Q: What does ML-r²SCAN give for C in Co at 600 K?
A: The free energy change per solute atom on segregation from the bulk to grain boundaries is -0.67 eV.

Task: estimate the ML-r²SCAN result for Tl in Ta at 900 K.
Answer: free energy change per solute atom on segregation from the bulk to grain boundaries -0.50 eV

Q: What does ML-r²SCAN give for H dissolved in Co (hcp) at 450 K?
A: The free energy change per solute atom on segregation from the bulk to grain boundaries is -0.19 eV.

Q: What does ML-r²SCAN give for Pt with In in solid solution (550 K)?
A: The free energy change per solute atom on segregation from the bulk to grain boundaries is -0.18 eV.

Q: What does ML-r²SCAN give for Pt with Au in solid solution (800 K)?
A: The free energy change per solute atom on segregation from the bulk to grain boundaries is -0.15 eV.

Task: estimate the ML-r²SCAN result for Ti with Fe in solid solution (700 K).
Answer: free energy change per solute atom on segregation from the bulk to grain boundaries -0.38 eV

Task: estimate the ML-r²SCAN result for Hf in Ni at 900 K.
Answer: free energy change per solute atom on segregation from the bulk to grain boundaries -0.87 eV

Task: estimate the ML-r²SCAN result for Al with Ru in solid solution (800 K).
Answer: free energy change per solute atom on segregation from the bulk to grain boundaries -0.47 eV

Q: What does ML-r²SCAN give for Ta with I in solid solution (400 K)?
A: The free energy change per solute atom on segregation from the bulk to grain boundaries is -1.27 eV.

Q: What does ML-r²SCAN give for O dissolved in Co (hcp) at 500 K?
A: The free energy change per solute atom on segregation from the bulk to grain boundaries is -0.91 eV.

Task: estimate the ML-r²SCAN result for Mo in hcp Co at 600 K.
Answer: free energy change per solute atom on segregation from the bulk to grain boundaries -0.25 eV

Q: What does ML-r²SCAN give for Ni with Zn in solid solution (500 K)?
A: The free energy change per solute atom on segregation from the bulk to grain boundaries is -0.18 eV.